These calculated values have been blurred a little, so none is exact.

Using approximate HSE06 hybrid DFT, we find that the double donor level (+1/+2) above E<sub>v</sub> for the La–Al complex (La<sub>Hf</sub>–Al<sub>Zr</sub>) in HfZrO<sub>4</sub> (Pc, monoclinic, ordered arrangement of the alloy atoms) (remark: the host may rearrange around Al_Zr–La_Hf(+2); the host may rearrange around Al_Zr–La_Hf(+1)) is about 1.07 eV.
We consider the vacancy–Al complex (V<sub>N</sub>–Al<sub>Si</sub>) in sinoite (Si<sub>2</sub>N<sub>2</sub>O) (remark: Al_Si–v_N can rearrange into a lower defect), for which the approximate r2SCAN meta-GGA acceptor level (-1/0) above E<sub>v</sub> is about 3.72 eV.
If approximate r2SCAN meta-GGA is used for the Si–Se complex (Si<sub>Ga</sub>–Se<sub>As</sub>) in GaAs, the resulting transition level (0/+2) above E<sub>v</sub> is 1.02 eV.
The triple donor level (+2/+3) above E<sub>v</sub> that approximate r2SCAN meta-GGA assigns to the Cu–Si complex (Cu<sub>i</sub>–Si<sub>Hf</sub>) in monoclinic HfO<sub>2</sub> (P2<sub>1</sub>/c, monoclinic) is about 0.62 eV.
Estimated transition level (-3/-1) above E<sub>v</sub> for the vacancy–As complex (V<sub>Si</sub>–As<sub>Si</sub>) in quartz (SiO<sub>2</sub>) (P3<sub>2</sub>21, trigonal) (remark: As_Si–v_Si(-1) has rearranged away from the named sites; the host may rearrange around As_Si–v_Si(-1); As_Si–v_Si(-3) may not be converged) (approximate PBE0): 5.21 eV.
The approximate r2SCAN meta-GGA value of the double donor level (+1/+2) above E<sub>v</sub> for an As antisite on the Ga site (As<sub>Ga</sub>) in GaAs is 0.06 eV.
Method: approximate HSE06 hybrid DFT; property: double donor level (+1/+2) above E<sub>v</sub>; structure: the H–vacancy complex (H<sub>i</sub>–V<sub>Zr</sub>) in ZrSiO<sub>4</sub> (I4<sub>1</sub>/amd, tetragonal) (remark: the host may rearrange around v_Zr–H_i(+2); a lower state of v_Zr–H_i(+2) may be missing; the host may rearrange around v_Zr–H_i(+1)); value: 0.1 eV.
Within the approximate HSE06 hybrid DFT approximation, the transition level (-1/+1) above E<sub>v</sub> for the Sr–F complex (Sr<sub>Hf</sub>–F<sub>O</sub>) in ferroelectric orthorhombic HfO<sub>2</sub> (remark: the host may rearrange around F_O–Sr_Hf(+1)) takes the value 1.5 eV.
The approximate PBE0 value of the triple donor level (+2/+3) above E<sub>v</sub> for the O–Ge complex (O<sub>i</sub>–Ge<sub>La</sub>) in A-type La<sub>2</sub>O<sub>3</sub> is 1.0 eV.
Based on approximate HSE06 hybrid DFT, the donor level (0/+1) above E<sub>v</sub> for the vacancy–S complex (V<sub>Si</sub>–S<sub>Si</sub>) in Si is estimated at about 0.94 eV.
The approximate r2SCAN meta-GGA number for the acceptor level (-1/0) above E<sub>v</sub> of a complex of interstitial vanadium and a substitutional Au atom in Si is about 0.74 eV.
